Surrogate-model predictions

At the ML-estimated HSE06 hybrid DFT level, C on O's site next to a vacancy of In in bixbyite In2O3 [Ia-3] (remark: shallow levels aren't counted) shows a charge-state transition level (+3/+2) referenced to the VBM of 2.21 eV.

According to ML-predicted HSE06 hybrid DFT, a Fᵢ-Coᵢ pair in 4H-SiC (remark: shallow levels aren't counted) has a charge-state transition level (+1/0) referenced to the VBM of 1.2 eV.

According to surrogate HSE06 hybrid DFT, C on O's site next to Sr on Ga's site in β-Ga2O3 [C2/m] (remark: shallow levels aren't counted) has a charge-state transition level (-1/-2) referenced to the VBM of 4.07 eV.

According to surrogate HSE06 hybrid DFT, a Ga_W-Fe_W pair in 2H-WSe₂ (remark: shallow levels aren't counted) has a charge-state transition level (-2/-3) referenced to the VBM of 1.16 eV.

According to surrogate HSE06 hybrid DFT, a Ge_Y-As_Y pair in bixbyite Y₂O₃ (remark: shallow levels aren't counted) has a charge-state transition level (-3/-4) referenced to the VBM of 5.58 eV.

According to ML-estimated HSE06 hybrid DFT, a Fᵢ-Ti_Ga pair in wurtzite GaN [P6₃mc, #186] (remark: shallow levels aren't counted) has a charge-state transition level (+2/+1) referenced to the VBM of 0.23 eV.

At the ML-HSE06 hybrid DFT level, a Crᵢ-C_O pair in baddeleyite (ZrO₂) (remark: shallow levels aren't counted) shows a charge-state transition level (+8/+7) referenced to the VBM of 1.9 eV.

According to surrogate HSE06 hybrid DFT, Al on Si's site next to W on Si's site in diamond cubic Si [Fd-3m] (remark: shallow levels aren't counted) has a charge-state transition level (+1/0) referenced to the VBM of 1.04 eV.

According to ML-HSE06 hybrid DFT, a La_Hf-Be_Hf pair in o-HfO₂ [Pca2₁, #29] (remark: shallow levels aren't counted) has a charge-state transition level (0/-1) referenced to the VBM of 1.02 eV.

At the ML-predicted HSE06 hybrid DFT level, a Siᵢ-P_Si pair in alpha-quartz SiO₂ [P3₂21, #154] (remark: shallow levels aren't counted) shows a charge-state transition level (+1/0) referenced to the VBM of 5.62 eV.

According to surrogate HSE06 hybrid DFT, a S_O-Mo_Zn pair in wurtzite ZnO (remark: shallow levels aren't counted) has a charge-state transition level (+2/+1) referenced to the VBM of 1.75 eV.

At the estimated HSE06 hybrid DFT level, a Niᵢ-Sn_C pair in cubic diamond (C) (remark: shallow levels aren't counted) shows a charge-state transition level (0/-1) referenced to the VBM of 4.18 eV.

At the ML-predicted HSE06 hybrid DFT level, an Oᵢ-As_F pair in cubic CaF₂ (remark: shallow levels aren't counted) shows a charge-state transition level (+3/+2) referenced to the VBM of 2.14 eV.

According to ML-predicted HSE06 hybrid DFT, N on O's site next to interstitial Cr in ceria (CeO2) [Fm-3m] (remark: shallow levels aren't counted) has a charge-state transition level (0/-1) referenced to the VBM of 3.24 eV.

According to ML-estimated HSE06 hybrid DFT, a Re_Mo-Be_Mo pair in 2H-MoS₂ [P6₃/mmc, #194] (remark: shallow levels aren't counted) has a charge-state transition level (-1/-2) referenced to the VBM of 0.9 eV.

According to ML-HSE06 hybrid DFT, Ge on Al's site next to I on N's site in wurtzite AlN [P63mc] (remark: shallow levels aren't counted) has a charge-state transition level (+3/+1) referenced to the VBM of 3.03 eV.

According to ML-estimated HSE06 hybrid DFT, a V_O-I_O pair in α-SnO (remark: shallow levels aren't counted) has a charge-state transition level (+3/+1) referenced to the VBM of 0.06 eV.

According to ML-estimated HSE06 hybrid DFT, C on O's site next to Cu on Al's site in rhombohedral LaAlO3 [R-3c] (remark: shallow levels aren't counted) has a charge-state transition level (0/-2) referenced to the VBM of 3.23 eV.

According to ML-predicted HSE06 hybrid DFT, N on O's site next to interstitial Li in α-Al2O3 [R-3c] (remark: shallow levels aren't counted) has a charge-state transition level (+4/+2) referenced to the VBM of 0.67 eV.

According to ML-predicted HSE06 hybrid DFT, a Si_O-Hf_Ga pair in InGaZnO₄ [P2/m, #10] (an ordered alloy) (remark: shallow levels aren't counted) has a charge-state transition level (+1/0) referenced to the VBM of 2.18 eV.

According to estimated HSE06 hybrid DFT, a Cᵢ-Sb_Ge pair in diamond-cubic Ge [Fd-3m, #227] (remark: shallow levels aren't counted) has a charge-state transition level (+1/0) referenced to the VBM of 0.43 eV.

At the ML-estimated HSE06 hybrid DFT level, Mn on Ti's site next to Na on Sr's site in tetragonal SrTiO3 [I4/mcm] (remark: shallow levels aren't counted) shows a charge-state transition level (+1/0) referenced to the VBM of 0.58 eV.

According to surrogate HSE06 hybrid DFT, a Sr_Hf-Cl_O pair in hafnon (HfSiO₄) (remark: shallow levels aren't counted) has a charge-state transition level (0/-1) referenced to the VBM of 1 eV.

At the ML-estimated HSE06 hybrid DFT level, a Ni_Sc-La_Sc pair in C-type Sc₂O₃ (remark: shallow levels aren't counted) shows a charge-state transition level (0/-1) referenced to the VBM of 1.64 eV.

At the ML-HSE06 hybrid DFT level, a Te_O-P_O pair in bromellite (BeO) (remark: shallow levels aren't counted) shows a charge-state transition level (-1/-3) referenced to the VBM of 9.18 eV.

At the ML-predicted HSE06 hybrid DFT level, a Liᵢ-Si_Al pair in cubic AlAs (remark: shallow levels aren't counted) shows a charge-state transition level (+2/0) referenced to the VBM of 1.84 eV.

At the surrogate HSE06 hybrid DFT level, a Si_B-N_B pair in h-BN [P6₃/mmc, #194] (remark: shallow levels aren't counted) shows a charge-state transition level (+1/0) referenced to the VBM of 3.1 eV.

According to estimated HSE06 hybrid DFT, an In_Zr-Ga_Hf pair in HfZrO₄ [Pc, #7] (an ordered alloy) (remark: shallow levels aren't counted) has a charge-state transition level (+1/0) referenced to the VBM of 0.55 eV.

At the ML-HSE06 hybrid DFT level, Al on La's site next to P on La's site in hexagonal La2O3 [P-3m1] (remark: shallow levels aren't counted) shows a charge-state transition level (-3/-4) referenced to the VBM of 4.87 eV.

At the surrogate HSE06 hybrid DFT level, a Liᵢ-Liᵢ pair in zincblende GaAs (remark: shallow levels aren't counted) shows a charge-state transition level (+2/0) referenced to the VBM of 1.26 eV.

According to surrogate HSE06 hybrid DFT, N on Si's site next to interstitial O in zinc-blende SiGe [F-43m] (an ordered alloy) (remark: shallow levels aren't counted) has a charge-state transition level (0/-1) referenced to the VBM of 0.63 eV.

At the surrogate HSE06 hybrid DFT level, a Zn_Zr-S_O pair in zircon (ZrSiO₄) (remark: shallow levels aren't counted) shows a charge-state transition level (+4/+2) referenced to the VBM of 0.72 eV.